| Crystal | Symmetry | Functional | TD [K] |
|---|---|---|---|
| C7H3OClF2 | P-1 | ML-r2SCAN+rVV10 | 262 |